compound & symmetry & system & functional & remark & result \\
\hline
monoclinic Na$_{3}$RaH$_{5}$ & #3 & - & ML-r²SCAN & without LO-TO splitting & highest phonon wavenumber at q = 0 (without LO–TO splitting) 1162 1/cm \\
amorphous Ge oxynitride with 17% N & - & - & ML-r2SCAN+rVV10 & a learned potential made the glass & formation energy per atom (E$_{form}$) -1.44 eV atom⁻¹ \\
triclinic KSr$_{4}$Li$_{3}$Mg$_{4}$Al$_{4}$S$_{16}$ & #2 & - & ML-GGA-PBEsol & - & E$_{f}$ -1.53 eV atom⁻¹ \\
AgZn2AlSe4 & I-42m & (001) surface, from the bulk band edges & ML-HSE & - & IP 6.06 eV \\